Approximate values from a learned model for possibly hypothetical materials (not simulated directly):

Formula  Symmetry  System  Functional  Remark  Result
MgRhCa  Amm2  -  ML-r²SCAN  -  predicted band-gap energy 0.00 eV
Mg8Ga2As  P4/mmm, #123  -  ML-r²SCAN  -  shear modulus 25.9 GPa
(110)-oriented Ni3Cu surface  Pmmn, #59  -  ML-r²SCAN  -  workfunction 4.61 eV
Cs2O(0001)/TmN(100)  -  -  ML-r2SCAN+rVV10 with HSE06 band edges  4f levels left out  VBM of Cs2O relative to TmN 0.63 eV
ScSe on α-Ga2O3(11-20)  -  -  ML-r2SCAN with HSE06 band edges  this method failed a lab check  φBn 0.40 eV
BrOF3  P21/c  (11-2) surface  ML-r2SCAN+rVV10  -  surface energy per unit area 0.16 J m-2
OsScO4  P21212, #18  -  ML-r²SCAN  -  predicted band-gap energy 0.71 eV
CaZnTe2  Pnma, #62  -  ML-r2SCAN+rVV10  -  shear modulus 15.4 GPa
junction between MgTe and Al0.3125Ga0.6875As0.6875P0.3125 on GaAs(001)  -  -  ML-HSE06 + spin-orbit coupling  this method failed a lab check  CBM of Al0.3125Ga0.6875As0.6875P0.3125 relative to MgTe -0.02 eV
ordered W0.5Mo0.5Se2  P-6m2, #187  Ni at the W position  ML-HSE06  further charges may be stable  trap level Et − Ev (+1/0) 0.22 eV
non-crystalline SiO2-MgO-SrO (molar ratio 55:25:20)  -  -  ML-r²SCAN  a learned potential made the glass  energy of formation (E_form) -3.04 eV per atom
junction between In0.1875Ga0.8125As0.6875Sb0.3125 and Zn0.1875Mg0.8125S0.5625Te0.4375 on GaAs0.75Sb0.25(001)  -  -  ML-HSE06 + spin-orbit coupling  this method failed a lab check  VBM of In0.1875Ga0.8125As0.6875Sb0.3125 relative to Zn0.1875Mg0.8125S0.5625Te0.4375 1.20 eV